Output of a DFT surrogate for known or invented materials (not simulated directly)

With ML-r2SCAN+rVV10 with HSE06 band edges, we obtain for ML ZrS2 contacted by Ir(111) (remark: this method failed a lab check) a Φ_Bn of 0.67 eV.
With ML-r2SCAN+rVV10 with HSE06 band edges, we obtain for ML MoSi2N4 contacted by Ag(111) (remark: this method failed a lab check) a Φ_Bn of 0.12 eV.